Estimates, from a fitted model

Columns: ML-estimated ionization potential [eV]; ML-estimated total thermal conductivity [W/m·K]; ML-estimated band gap E_g [eV]; ML-estimated highest phonon frequency [cm-1]; ML-estimated Young's modulus [GPa]
RbNi2O2 [I4/mmm], 2.63 4.90 1.42 617 66
C3N, 5.48 36.4 2.83 2009 80
Fe2AgBr5, 6.56 1.14 2.93 235 21
Pt3N4, 5.91 38.2 1.12 864 210
Cs2RbDyCl2O6, 5.51 0.76 5.65 830 32
Cs5ZnSb2I9Cl4, 6.11 0.247 2.04 246 16
Eu0.75Ba0.25O, 2.48 1.87 1.27 266 120
BaMnSeF, 4.41 3.13 2.12 275 70
Zn2Al2S2Se3, 5.86 2.90 2.95 533 63
KSrAs [Pnma], 2.93 1.33 1.18 169 37
Sc0.15Ga0.85N, 6.34 15.3 3.51 726 240
Ag3BiS3, 5.38 0.284 1.57 306 24
CsK2B2P3, 3.30 2.22 2.14 1180 23
NiTeS3, 5.48 2.62 0.99 410 66
AlH10C5Br3N5, 6.91 1.85 4.24 3410 16
RbSnCl3, 6.53 0.65 3.45 196 22
BaVSF, 3.88 2.98 1.16 365 80
CH6NGeI3, 5.48 1.11 1.59 2780 14
SnPd2S4, 6.10 3.40 1.12 382 64
P0.97Sb0.03, 5.30 11.5 0.52 502 50
Ta2Al2Cu2Se7, 5.13 1.35 0.78 369 68
CsRb2Pd2Br2Cl5, 5.95 0.60 1.85 360 15
K3SrMg3Cd2P5, 3.72 1.87 1.77 324 67
SiCl12N4F8, 8.78 1.08 3.87 1390 10